Br5 Na1 Tc1(11-1) surface (space group C2/c, monoclinic) by ML-RPBE -> RPBE-calculated hydrogen adsorption energy ΔE_H* 0.37 eV
Nb1 Te5(10-1) surface (space group P2_1/m, monoclinic) by ML-RPBE -> energy of adsorption of CO (GGA-RPBE) -0.08 eV
Al1 C2(0001) surface (space group P6/mmm, hexagonal) by ML-BEEF-vdW, on RPBE's structures -> ΔE_ads of H* (DFT, BEEF-vdW) -0.22 eV
Al17 Cu47 Hf2 Mg2(01-12) surface (space group P3m1, trigonal) by ML-RPBE -> RPBE-calculated hydrogen adsorption energy ΔE_H* -0.45 eV
Pt3Rh3S16 (space group Cccm), (131) surface by ML-RPBE -> energy of adsorption of OH (GGA-RPBE) 0.42 eV
Al6 Ba3 O16 Si2(10-1) surface (space group P1, triclinic) by an ML model of the study of adsorption in HSE06+D4 (starting from r2SCAN's structures) -> adsorption energy E_ads of OH calculated using HSE06 with the D4 dispersion correction 0.72 eV
Cr2B9P13 (space group Amm2), (111) surface by ML-RPBE -> RPBE-calculated hydrogen adsorption energy ΔE_H* -0.52 eV
Y5Ge4 (space group Cmce), (010) surface by an ML model of the study of adsorption in HSE06+D4 (starting from r2SCAN+rVV10's structures) -> adsorption energy E_ads of CO calculated using HSE06 with the D4 dispersion correction -2.07 eV
Ba1 Co2 Si2(001) surface (space group I4/mmm, tetragonal) by ML-r²SCAN -> F adsorption energy (r2SCAN) -2.48 eV
Mo2 Sc1(311) surface (space group Fd-3m, cubic) by ML-r²SCAN -> C adsorption energy (r2SCAN) 0.32 eV
CuScO2 (space group R-3m), (01-12) surface by an ML model of the study of adsorption in HSE06 (starting from r2SCAN's structures) -> HSE06 ΔE_ads(H) 1.17 eV
O1 Sr1(100) surface (space group Fm-3m, cubic) by ML-RPBE -> RPBE-calculated nitrogen adsorption energy ΔE_N* 2.74 eV